A fitted model's guesses for possibly hypothetical materials (not simulated directly).

When MoFe₂Sr₃O₉ (P3̄m1, no. 164) is calculated with ML-DFT (r2SCAN), the static dielectric constant is 58.3.

We ran ML-DFT-PBEsol on Be₈Tl₇Ti₁₆Cl (P6̄m2, no. 187) and found that its predicted band gap is 0.00 eV.

We ran ML-DFT (r2SCAN) on amorphous Ta71Hf16Ir7Zr6 oxide (remark: a learned potential made the glass) and found that its static dielectric constant is 18.7.

When Co2TeO3 (P21) is calculated with ML-DFT (r2SCAN), the shear modulus is 25.8 GPa.

When crystalline Ti₃SiN₄ deposited on a-HfO₂, with 2 O/nm² at the interface is calculated with ML-DFT (r2SCAN) (remark: a learned potential made the glass; this method failed a lab check), the effective work function is 4.12 eV.

When Sr3BiO3Cl3 (Pnma) is calculated with ML-DFT (r2SCAN), the static dielectric constant is 8.9.

We ran ML-r²SCAN+rVV10 on a (101̄1)-oriented ReSnCl₆ surface (P3̄, no. 147) and found that its ionization potential is 6.51 eV.

When LuGdRbCsO₄ (Pmma, no. 51) is calculated with ML-r²SCAN+rVV10, the electron effective mass is 0.60 m_e.

We ran ML-DFT (r2SCAN) on NiHf₃Ge₃ (C2/m, no. 12) and found that its bulk modulus is 156 GPa.

When amorphous MoTaSi (atomic ratio Mo:Ta:Si = 50:19:31) is calculated with ML-DFT (r2SCAN) (remark: a learned potential made the glass), the formation energy is -0.14 eV/atom.

We ran ML-r²SCAN+rVV10 on ZnY₄CaTe₈ (P3̄m1, no. 164) and found that its hole mass is 0.65 m_e.

We ran ML-r²SCAN+rVV10 on FeCr₃H₃₂N₂₄O₁₆ (C2, no. 5) and found that its hole mass is 20.4 m_e.